Estimates, from a fitted model

# ML-estimated highest phonon frequency [cm⁻¹]; ML-estimated bulk modulus B [GPa]; ML-estimated average volume per atom [Å^3]; ML-estimated linear thermal expansion coefficient [10⁻⁶/K]; ML-estimated formation enthalpy [eV/atom]
LaGa3(TbO3)4 is 724 155 13.70 7.8 -3.29
Fe0.491Zn0.491Cr2.006Al0.004O4 is 692 197 10.41 5.9 -2.21
Sr5Fe2HF13 is 820 66 14.27 17.0 -3.47
Ti0.94Co0.06S2 is 378 47.6 18.92 16.8 -1.40
NdB4Cu0.03Ga2.97O12 is 1378 170 9.73 7.7 -2.69
K3P2I9 is 296 11.8 40.7 35.1 -0.77
KICl is 226 12.6 36.1 41.7 -1.41
Al0.94Sm0.06H3O3 is 3198 70 7.44 16.3 -1.95
La2Se2O2 is 437 80 21.2 13.6 -2.87
Ca0.6La0.4 [Fm-3m] is 152 22.1 41.8 17.3 -0.06
S2AuCl is 440 24.8 23.5 24.5 -0.13
Fe2H3P2.8N0.2O9 is 2245 53 11.48 11.5 -1.84
K4Mg3BeAs4 is 483 31.0 26.0 22.3 -0.71
VTlGe3O9 is 1014 62 14.77 6.2 -1.89
Ca2PHO5 is 2455 77 11.75 11.2 -2.91
Dy2MnNiO6 is 646 187 10.90 9.7 -2.85